Neural-network predictions for materials that may not exist (not calculations):

When the V_{Al} defect in AlGa₇O₁₂ (space group #148) is calculated with ML-HSE06 (remark: further charges may be stable), the (+1/0) thermodynamic transition level above the valence band edge is 1.63 eV.
When double-layer SnAsHO₃ is calculated with ML-r2SCAN+rVV10 (remark: this method failed a lab check), the interfacial work of separation is 0.329 J m-2.
We ran ML-r2SCAN on the VBeLa₃Te₇(112̄0) surface (space group #173) (from the bulk band edges) and found that its ionization potential (IP) is 3.87 eV.
We ran ML-r2SCAN, quasi-harmonic to first order on Al₃Co₄Sb₈Rh (space group #146) and found that its r²SCAN orientation-averaged coefficient of linear thermal expansion at 300 K is 8.6 10⁻⁶/K.
When α-In₂Se₃ monolayer (octahedral In down) supported on Re(0001) is calculated with ML-r2SCAN+rVV10, the work of adhesion W_adh for rigid separation is 2.92 J m-2.
We ran ML-r2SCAN on amorphous Ta60As40 oxynitride with 23% N (remark: a learned potential made the glass) and found that its estimated band gap (tail states included) is 2.57 eV.
When a hexagonal Nb₂AlC(0001)/monoclinic NbAs₂(201̄) stack is calculated with ML-r2SCAN+rVV10 (remark: this method failed a lab check), the separation work is 3.94 J m-2.
We ran ML-r2SCAN on amorphous Zn64S36 oxide (remark: a learned potential made the glass) and found that its static dielectric constant is 9.0.